formula & symmetry & method & remark & result \\
\hline
Sb4S5Cl2 & P-3c1, #165 & ML-G0W0 from HSE06 with spin-orbit coupling & - & estimated energy band gap 2.0 eV \\
amorphous Zn57Al43 oxide & - & ML-r2SCAN with HSE06's shift & a learned potential made the glass; this method failed a lab check & estimated optical gap E_opt from Tauc extrapolation 3.3 eV \\
LaYGa2O6 & P31m & ML-HSE06 & - & E_f -2.8 eV/atom \\
Tl2KCs3F6 & C2/m, #12 & ML-r2SCAN & - & me* 0.7 m0 \\
Ag3CuIn4S8 & Cc, #9 & ML-r2SCAN & - & high-frequency dielectric constant 7.7 \\
amorphous Al38Cu33B29 oxide & - & ML-r2SCAN with HSE06's shift & a learned potential made the glass; this method failed a lab check & estimated optical gap E_opt from Tauc extrapolation 4.2 eV \\
Co2NaK2N6O13 & Cmc2_1, #36 & ML-HSE06 & - & high-frequency dielectric constant 2.5 \\
Bi4IrFe3La4 & P-4m2, #115 & ML-r2SCAN & - & modulus of rigidity (G) 30 GPa \\